Estimated by a model fitted to DFT

Task: estimate the surrogate r2SCAN+rVV10 result for a film of hexagonal Sr (0001) on rhombohedral NaScO2 (10-14) (remark: this method failed a lab check: work of separation).
Answer: work of separation per unit area 0.4 J/m^2

Task: estimate the surrogate r2SCAN+rVV10 result for Pm-3m Pd3Sn(110) on C2/c Nb2O5(001) (remark: this method failed a lab check: work of separation).
Answer: work of separation per unit area 0.9 J/m^2

Task: estimate the surrogate r2SCAN+rVV10 result for a film of fcc Cu (110) on cubic Laves phase ScNi2 (100).
Answer: work of separation per unit area 3.9 J/m^2

Task: estimate the surrogate r2SCAN+rVV10 result for a film of cubic YH2 (110) on hexagonal Cd (10-10).
Answer: work of separation per unit area 1.4 J/m^2

Q: What does surrogate r2SCAN+rVV10 give for a film of fluorite ThO2 (110) on tetragonal Dy2O2Te (103)?
A: The work of separation per unit area is 1.2 J/m^2.

Q: What does surrogate r2SCAN+rVV10 give for Fm-3m YH2(111) on R-3m Sb(0001)?
A: The work of separation per unit area is 0.9 J/m^2.

Task: estimate the surrogate r2SCAN+rVV10 result for a film of orthorhombic Pt2Ge3 (100) on tetragonal TiAl3 (112).
Answer: work of separation per unit area 2.9 J/m^2

Task: estimate the surrogate r2SCAN+rVV10 result for a film of tetragonal Sn (100) on tetragonal BaAu2O4 (110) (remark: this method failed a lab check: work of separation).
Answer: work of separation per unit area 2.1 J/m^2

Q: What does surrogate r2SCAN+rVV10 give for a film of SiO2 (001) (P41212) on chalcopyrite CaGeN2 (001)?
A: The work of separation per unit area is 3 J/m^2.

Task: estimate the surrogate r2SCAN+rVV10 result for a film of tetragonal Ba4As2O (001) on tetragonal Ca2ZnN2 (001).
Answer: work of separation per unit area 0.7 J/m^2

Q: What does surrogate r2SCAN+rVV10 give for P63/mmc Co(0001) on Fddd RuGa2(111) (remark: this method failed a lab check: work of separation)?
A: The work of separation per unit area is 2.8 J/m^2.

Task: estimate the surrogate r2SCAN+rVV10 result for a film of rhombohedral Y2C (0001) on tetragonal CdGeAs2 (100) (remark: this method failed a lab check: work of separation).
Answer: work of separation per unit area 2.4 J/m^2